| compound | functional | remark | unrelaxed work of separation [J/m^2] |
|---|---|---|---|
| IrSc–a-HfO2 interface, with 4.5 interfacial O atoms per nm² | ML-r²SCAN | a learned potential made the glass | 4.25 |
| crystalline Ti3VN4–a-HfO2 interface | ML-r²SCAN | a learned potential made the glass | 1.71 |
| crystalline Ti3AlC4–a-ZrO2 interface, with 2 interfacial O atoms per nm² | ML-r²SCAN | a learned potential made the glass | 4.38 |
| crystalline W3BaN4–a-HfSiO4 interface, with 2 interfacial O atoms per nm² | ML-r²SCAN | a learned potential made the glass | 1.78 |
| CrW–a-HfO2 interface | ML-r²SCAN | a learned potential made the glass | 3.01 |
| W3Sc–a-HfO2 interface, with 2 interfacial O atoms per nm² | ML-r²SCAN | a learned potential made the glass | 3.80 |
| Mg3Ni–a-ZrO2 interface | ML-r²SCAN | a learned potential made the glass | 1.86 |
| crystalline WZrC2–a-SiO2 interface | ML-r²SCAN | a learned potential made the glass | 1.04 |